Machine-learning estimates, not calculations

formula	functional	remark	ideal work of separation [J m-2]
TiAl(101) on KTaO3(110) (cubic perovskite structure)	ML-r2SCAN+rVV10	this method failed a lab check: a work of adhesion's change between two substrates	1.62
cubic ZrRh3(110)/bcc W(110) junction	ML-r2SCAN+rVV10	-	5.39
trigonal La2O3(0001)/trigonal CaI2(0001) junction	ML-r2SCAN+rVV10	-	0.24
rhombohedral RbTmS2(10-14)/foordite SnNb2O6(100) junction	ML-r2SCAN+rVV10	-	0.42